Output of a DFT surrogate (not calculations):

Ti$_6$Sc$_{13}$RbS$_{32}$ (space group P$\bar{1}$, #2), V$_{\mathrm{S}}$[0] center, sulfur chemical potential at its upper limit by ML-r2SCAN+rVV10 → formation energy 2.8 eV
4H SiC (10$\bar{1}$0)/tetragonal BaS$_3$ (100) heterojunction by ML-r2SCAN+rVV10 with HSE06 band edges → valence offset (film less substrate) -0.5 eV
BaLaAgTeSe2 (space group Cmcm) by ML-r2SCAN+rVV10 and PBEsol+U → static dielectric constant 15
Ag$_3$Sn/GaN (0001) by ML-r²SCAN → interface energy 1.4 J/m²